Learned estimates of DFT results:

- Fm-3m CaO(100) on Pa-3 RuSe2(100): ML-r2SCAN+rVV10 (remark: this method failed a lab check) ideal work of separation (W_sep) 0.5 J/m2
- film of CsS(101) [Immm] on RuAl(100) [Pm-3m]: ML-r2SCAN+rVV10 (remark: this method failed a lab check) ideal work of separation (W_sep) 1.9 J/m2
- film of ZrPtGe(001) [Pnma] on OsAs2(101) [Pnnm]: ML-r2SCAN+rVV10 (remark: this method failed a lab check) ideal work of separation (W_sep) 3.0 J/m2
- film of VB(010) [Cmcm] on NbN(10-10) [P-6m2]: ML-r2SCAN+rVV10 (remark: this method failed a lab check) ideal work of separation (W_sep) 4.4 J/m2
- film of Mg2Si(111) [Fm-3m] on AlP(111)A [F-43m], fit 2: ML-r2SCAN+rVV10 (remark: this method failed a lab check) ideal work of separation (W_sep) 1.3 J/m2
- film of InTe(111) [Fm-3m] on NdNbO4(22-1) [C2/c], fit 3: ML-r2SCAN+rVV10 (remark: this method failed a lab check) ideal work of separation (W_sep) 0.6 J/m2
- film of Ba2ZnN2(110) [I4/mmm] on BeO(0001)B [P6_3mc], fit 2: ML-r2SCAN+rVV10 (remark: this method failed a lab check) ideal work of separation (W_sep) 1.4 J/m2
- P63/mmc Mg(0001) on I41/amd TaBO4(110): ML-r2SCAN+rVV10 (remark: this method failed a lab check) ideal work of separation (W_sep) 1.2 J/m2
- Pnma Ni2Si(101) on Imm2 SrSi6N8(100), fit 3: ML-r2SCAN+rVV10 (remark: this method failed a lab check) ideal work of separation (W_sep) 2.4 J/m2
- film of SnO(001) [P4/nmm] on KLaS2(10-14) [R-3m]: ML-r2SCAN+rVV10 (remark: this method failed a lab check) ideal work of separation (W_sep) 0.3 J/m2
- film of PbTiO3(100) [P4mm] on ZnCr2O4(110) [Fd-3m]: ML-r2SCAN+rVV10 (remark: this method failed a lab check) ideal work of separation (W_sep) 1.8 J/m2
- film of HoTe(100) [Fm-3m] on MoTe2(0001) [P6_3/mmc], fit 2: ML-r2SCAN+rVV10 (remark: this method failed a lab check) ideal work of separation (W_sep) 0.5 J/m2